Machine-learning estimates for known or invented materials

non-crystalline La2O3-HfO2-Ga2O3 (molar ratio 49.6:45:5.4) | ML-r2SCAN with HSE06's shift (remark: a learned potential made the glass; this method failed a lab check) | estimated optical gap E_opt from Tauc extrapolation: 5.21 eV
La-Tl-Au compound La2TlAu [No. 63], (0 1 1) surface plane | an ML model of the study of adsorption in HSE06 (starting from r2SCAN's structures) | HSE06 ΔE_ads(O): -2.68 eV
Ca3ZnTiWO9 [No. 156] | ML-r2SCANh | total (electronic + ionic) dielectric constant: 43.3
CdBi2 [C2/m] | ML-r2SCAN+rVV10 | estimated band gap: 0.00 eV
amorphous As44Zn41Ga15 oxide | ML-r2SCAN+rVV10 (remark: a learned potential made the glass) | elastic modulus (E): 72 GPa
I4/mmm SrO2(001) on top of Fd-3m La2Sn2O7(100) | ML-r2SCAN+rVV10 (remark: this method failed a lab check) | W_sep: 0.89 J/m²
junction between MgS and Ge0.75Si0.25 (substrate: GaAs(110)) | ML-HSE06 with spin–orbit coupling (remark: this method failed a lab check) | conduction band offset ΔEc (positive if lower in MgS): -0.51 eV
InSe monolayer/Cd(10-10) interface | ML-r2SCAN+rVV10 | unrelaxed separation energy per unit area: 0.34 J/m²
Mg5Mn3O8 (magnesium manganese oxide) [No. 166] | ML-HSE06 hybrid DFT | estimated band gap: 3.80 eV
Ir3Al on amorphous Al2O3 with 7 O/nm² between them | ML-r2SCAN meta-GGA (remark: a learned potential made the glass; this method failed a lab check) | effective work function (EWF): 5.36 eV
amorphous Bi51Zr45Nb4 oxide | ML-r2SCAN meta-GGA (remark: a learned potential made the glass) | DC dielectric constant: 25.5
ullmannite-type BiIrS, Br at the S position (BrS) | ML-r2SCAN with HSE06 band edges (remark: further charges may be stable) | ε(+1/0) − Ev: 1.40 eV
Im-3m K(100) on top of Pm-3m LaMg(100) | ML-r2SCAN+rVV10 (remark: this method failed a lab check) | W_sep: 0.54 J/m²
Cs4RbKSb2 (cesium rubidium potassium antimonide) [No. 187] | ML-r2SCAN+rVV10 | effective mass (holes): 2.26 m₀
Zn(0001) in contact with FeSi-type CoSi(001) | ML-r2SCAN+rVV10 (remark: this method failed a lab check) | W_sep: 2.02 J/m²
non-crystalline Se72Zr15S13 | ML-r2SCAN+rVV10 (remark: a learned potential made the glass) | elastic modulus (E): 18.2 GPa
Pm-3m YPd3(100) on top of Pbam Bi2Al4O9(100) | ML-r2SCAN+rVV10 (remark: this method failed a lab check) | W_sep: 1.75 J/m²
α-niobium oxide phosphate, neutral vacant O site (VO), O-rich regime | ML-r2SCANh | formation energy: 4.82 eV
Ta-Nb-W compound Ta5Nb4W [No. 123], neutral vacant W site (VW), W-rich regime | ML-r2SCAN meta-GGA | formation energy: 2.73 eV
Tl2VO4 (thallium vanadium oxide) [No. 11] | ML-r2SCAN+U and HSE06 | clamped-ion dielectric permittivity ε(∞): 4.48
Br2OF2 [No. 12], neutral vacant Br site (VBr), Br-rich regime | ML-r2SCAN meta-GGA | formation energy: 0.59 eV
MoTe2 monolayer/Ni(111) interface | ML-r2SCAN+rVV10 | unrelaxed separation energy per unit area: 1.37 J/m²
ordered CdTe0.5S0.5 [No. 150], (10-13) surface plane | ML-r2SCAN+rVV10 | ionisation energy: 5.72 eV
Si(100)/ZrC interface, with Au segregation | ML-r2SCAN with HSE06 band edges (remark: this method failed a lab check) | ΦBn: 0.43 eV